Estimated by a model fitted to DFT

The Cl–P complex (Cl(O)–P(O)) in A-lanthanum oxide was studied in ML-predicted HSE, where its binding energy for Cl(O)• + P(O)••• -> (Cl(O)–P(O))•••• (energy cost of separating the pair) equals 0.16 eV.
The F–Re complex (F(S)–Re(Mo)) in molybdenite (molybdenum disulfide) in P6₃/mmc, hexagonal was studied in surrogate HSE, where its binding energy for F(S)× + Re(Mo)• -> (F(S)–Re(Mo))• (energy cost of separating the pair) equals -0.08 eV.